Estimates for ideal, clean interfaces

Pa-3 PdAs2(110) on I4mm Pb2ZrTiO6(110) [perovskite (100)]
functional: estimated r2SCAN+rVV10
remark: this method failed a lab check: work of separation
work of separation: 0.63 J/m²

P6_3/mmc Ho(0001)/Fm-3m NaI(100) junction
functional: estimated r2SCAN+rVV10
remark: this method failed a lab check: work of separation
work of separation: 0.43 J/m²

P-62m Pt2Ge(10-10)/Pnnm CaBr2(100) junction
functional: estimated r2SCAN+rVV10
remark: this method failed a lab check: work of separation
work of separation: 0.56 J/m²

Fm-3m ThO2(111)/P-3m1 MgBr2(0001) junction
functional: estimated r2SCAN+rVV10
work of separation: 0.33 J/m²

Pnma LaScO3(001)/R-3m Ba3Nb2O8(01-12) junction
functional: estimated r2SCAN+rVV10
work of separation: 1.36 J/m²

Fm-3m Co2MnGa(100)/P-3m1 CaCd2P2(10-11) junction
functional: estimated r2SCAN+rVV10
remark: this method failed a lab check: work of separation
work of separation: 2.11 J/m²

Cmcm ScSi(111)/Im-3m Nb(100) junction
functional: estimated r2SCAN+rVV10
work of separation: 3.23 J/m²

Fm-3m BaTe(100)/P2_13 RuGe(100) junction
functional: estimated r2SCAN+rVV10
work of separation: 1.48 J/m²

P6/mmm YbSi2(11-21)/P4_132 Mo3Al2C(110) junction
functional: estimated r2SCAN+rVV10
work of separation: 3.11 J/m²

P-3m1 Pr2O3(0001)/Cmcm Ta3N5(001) junction
functional: estimated r2SCAN+rVV10
work of separation: 1.97 J/m²

Fddd BaAu2P4(001)/P4_2/mnm NiF2(110) junction
functional: estimated r2SCAN+rVV10
work of separation: 0.62 J/m²

Fddd TiSi2(001) on Pnma Sr2Si(010)
functional: estimated r2SCAN+rVV10
remark: this method failed a lab check: work of separation
work of separation: 1.88 J/m²

Pnnm CrB4(100)/Cmc2_1 Bi2GeO5(110) junction
functional: estimated r2SCAN+rVV10
remark: this method failed a lab check: work of separation
work of separation: 3.2 J/m²

Pm-3m Ca3BiN(110) on Fm-3m ThO2(110)
functional: estimated r2SCAN+rVV10
work of separation: 1.57 J/m²

Im-3m Mo(100)/P-6m2 WN(10-12) junction
functional: estimated r2SCAN+rVV10
work of separation: 4.9 J/m²

I4/mmm WSi2(110) on Pm-3m LaZn(110)
functional: estimated r2SCAN+rVV10
work of separation: 2.91 J/m²

Im-3m Na(111)/R-3m PdCoO2(01-12) junction
functional: estimated r2SCAN+rVV10
work of separation: 1.55 J/m²

Ibam Ti6Ge5(011) on R-3m RbTbS2(10-14)
functional: estimated r2SCAN+rVV10
remark: this method failed a lab check: work of separation
work of separation: 1.31 J/m²

P4_2/mnm MoO2(100)/P-4m2 CdZnTe2(100) [zincblende (110)] junction
functional: estimated r2SCAN+rVV10
remark: this method failed a lab check: work of separation
work of separation: 0.27 J/m²

C2/m TaSb2(001)/R-3m LiCoO2(10-14) junction
functional: estimated r2SCAN+rVV10
remark: this method failed a lab check: work of separation
work of separation: 2.28 J/m²

Fd-3m Si(110)/I-42d CaGeN2(110) junction
functional: estimated r2SCAN+rVV10
work of separation: 1.99 J/m²

P6_3/mmc Ti3AlC2(0001)/Cmcm ScGe(111) junction
functional: estimated r2SCAN+rVV10
work of separation: 3.24 J/m²

Ta(110) on top of CuAl2-type Ni2B(101)
functional: estimated r2SCAN+rVV10
remark: this method has passed no lab check, and failed one on pairs that react
work of separation: 4.93 J/m²

P4_2/mnm IrO2(110)/I4/mcm CoSn2(110) junction
functional: estimated r2SCAN+rVV10
work of separation: 2.27 J/m²

Fm-3m SrCl2(111) on Cmc21 Zn2PN3(100)
functional: estimated r2SCAN+rVV10
work of separation: 0.32 J/m²

I4/mcm Ta2B(001)/F-43m CuI(110) junction
functional: estimated r2SCAN+rVV10
remark: this method failed a lab check: work of separation
work of separation: 1.75 J/m²

P2_1/m MoTe2(001)/R-3m PdCoO2(01-12) junction
functional: estimated r2SCAN+rVV10
work of separation: 0.69 J/m²

R-3m RbErS2(10-14)/Pnma Rb2ZnCl4(010) junction
functional: estimated r2SCAN+rVV10
work of separation: 0.43 J/m²

P6_3/mmc PtSb(10-10)/R-3m RbLuO2(0001) junction
functional: estimated r2SCAN+rVV10
remark: this method failed a lab check: work of separation
work of separation: 0.55 J/m²

P-3m1 Ta2C(01-11)/P-4m2 InGaAs2(100) [zincblende (110)] junction
functional: estimated r2SCAN+rVV10
remark: this method failed a lab check: work of separation
work of separation: 1.84 J/m²

Fm-3m TaC(100)/R-3m Sr2NBr(10-11) junction
functional: estimated r2SCAN+rVV10
remark: this method failed a lab check: work of separation
work of separation: 0.64 J/m²

P4/nmm HfSiS(001)/Pm-3n Nb3Te(100) junction
functional: estimated r2SCAN+rVV10
work of separation: 1.58 J/m²